Surrogate-model predictions

With ML-predicted hybrid DFT (HSE06), we obtain for V(N)-Re(Al) in wurtzite aluminum nitride in P6₃mc (remark: shallow levels aren't counted) a transition level above valence band (-1/-2) of 4.9 eV.